# Surrogate-model predictions (not calculations)

According to ML-r²SCAN, EuIn(BO$_3$)$_2$ (space group No. 148) has a hole mass of 3.15 m_e.
At the ML-r2SCAN+rVV10 level, TlBiP$_2$I$_6$ (space group No. 57) shows a hole mass of 1.44 m_e.
At the ML-r2SCAN+U+rVV10 level, Zn$_2$CoBr$_6$ (space group No. 72) shows a hole mass of 3.8 m_e.
According to ML-r2SCAN+rVV10, SeH$_3$I (space group No. 14) has a hole mass of 1.65 m_e.